These calculated values have been blurred a little, so none is exact

[approximate HSE06] 4H-SiC, Sc on the Si site (remark: at or just beyond a band edge in HSE06): transition level below conduction band (+1/0) = 3.2 eV
[approximate HSE06] α-Al2O3, nearest-neighbor pair of substitutional Mg on the Al sublattice and Hf replacing an Al atom: ε(-1/-2) − E_V = 7.82 eV
[approximate HSE06] monoclinic ZrO2 [P21/c], Ca on Zr's site next to Ge on Zr's site: binding energy of the -2 complex = 0.55 eV
[approximate HSE06] monoclinic HfO2, complex of S on the O site and Ti replacing a Hf atom: transition level above valence band (-1/-2) = 5.31 eV
[approximate HSE06] hexagonal GaN, iron in place of one gallium atom beside an aluminum atom occupying a gallium site: charge-neutral pair binding energy = -0.57 eV
[approximate HSE06] wurtzite AlN, boron at an aluminum site next to magnesium on the aluminum site: binding energy of the pair in charge state +1 = 0.62 eV
[approximate HSE06] HfZrO4 [Pc], Mg_Hf-V_O complex, an ordered alloy: position of the -2/-4 level above the VBM = 5.57 eV
[approximate HSE06] diamond, Be atom occupying a C site beside substitutional Be on the C sublattice: binding energy in the neutral charge state = 3.4 eV
[approximate HSE06] zinc-blende InP [F-43m], tin substituting for indium beside cadmium substituting for indium: defect-pair binding energy for Cd_In(-1) + Sn_In(+1) → Cd_In–Sn_In(0) = 0.32 eV
[approximate HSE06] β-Ga2O3, Be_Ga-Si_Ga complex: pair binding energy at total charge +1 = 0.19 eV
[approximate r2SCAN] rhombohedral YOF, vacancy-assisted Si on Y sites (with V_Y) in the -2 charge state: migration energy (within the (0 0 1) plane) = 3.19 eV
[approximate HSE06] α-quartz SiO2 [P3221], complex of N substituting for O and one Sn atom in place of a host Si atom at nearest-neighbour separation: transition level above valence band (0/-1) = 3.49 eV
[approximate HSE06] c-Si, nearest-neighbor pair of substitutional nitrogen on the silicon sublattice and substitutional gold on the silicon sublattice: ε(+1/0) above the valence band maximum = 0.32 eV
[approximate HSE06] zinc-blende SiGe, 1NN complex of P on the Si sublattice with the B-on-Ge substitution, an ordered alloy (remark: P_Si(+1) can rearrange into a lower defect): binding energy associated with B_Ge(-1) + P_Si(+1) → B_Ge–P_Si(0) = 0.3 eV
[approximate HSE06] hexagonal La2O3, F substituting for O with the N-on-O substitution as its nearest neighbour (remark: F_O–N_O(+3) has rearranged away from the named sites; the host may rearrange around F_O–N_O(+3); F_O–N_O(+2) has rearranged away from the named sites; the host may rearrange around F_O–N_O(+2)): ε(+3/+2) referenced to the valence band edge = 1.33 eV
[approximate r2SCAN] fcc Cu, Co(Cu) diffusing via V(Cu): activation energy for migration (in all three dimensions) = 1.05 eV